Estimates, from a fitted model

For each compound: ML-estimated Debye temperature θ_D [K]; ML-estimated enthalpy of formation [eV/atom]; ML-estimated shear modulus μ [GPa]; ML-estimated Young's modulus [GPa]; ML-estimated thermal conductivity κ [W/(m K)]
Ba2AlIrO6 = 413, -2.5, 71, 188, 3.17
PrSiW2 = 274, -0.30, 63, 168, 11.1
Re0.81Si3Mo4.19 = 454, -0.38, 124, 323, 13.1
LaTb3Hg3 = 159, -0.52, 22.6, 62, 10.1
Zn2Sb = 201, -0.04, 17.3, 45.9, 19.8
BaEu2As2 (Cmc21) = 204, -1.4, 24.6, 60, 1.34
NbSi = 528, -0.64, 114, 296, 28.8
NdLi3Sb2 = 298, -0.9, 33.8, 77, 2.25
V4Ir2Te = 306, -0.44, 67, 177, 5.0
Lu0.9Sc0.1MnSi = 344, -0.63, 66, 162, 3.34
Al2Co3HgS7 = 307, -0.78, 34.0, 88, 1.85
Cr2Rh15S15 = 344, -0.49, 57, 149, 3.63
ZrCr = 298, -0.04, 36.5, 97, 18.7
SrSmCoO3.98S0.02 = 424, -2.8, 69, 172, 2.63
Co2O = 363, -0.69, 45.2, 121, 18.6
O7Os2Sn2 = 438, -1.4, 91, 238, 9.2